Machine-learning estimates for known or invented materials (not simulated directly):

crystal; space group; theory; incompressibility [GPa]
vanadium nitride V6N7; Fm-3m; ML-r2SCAN meta-GGA; 301
calcium magnesium manganese fluoride CaMgMnF6; P-31c; ML-r2SCAN+U; 82
BaLi2Ru6S10F8; I-4; ML-r2SCAN+rVV10; 85
NaCaYSiO5; P-4m2; ML-r2SCAN meta-GGA; 116
Sc-Pt-Cu compound Sc6PtCu5; Cmmm; ML-r2SCAN meta-GGA; 104
P6MgSb; Pm-3; ML-r2SCAN meta-GGA; 60
Ge2Ir3In; P4/mmm; ML-r2SCAN meta-GGA; 198
Y-Ag-Zn compound YAgZn; C2/m; ML-r2SCAN meta-GGA; 76
iron platinum carbide Fe4Pt2C; Cmmm; ML-r2SCAN meta-GGA; 201
thallium rhenium oxide TlReO4; I4_1/a; ML-r2SCAN meta-GGA; 25.2
iridium copper boride Ir2CuB; P6_3/mmc; ML-r2SCAN meta-GGA; 270
BrSi35C36; P3m1; ML-r2SCAN meta-GGA; 213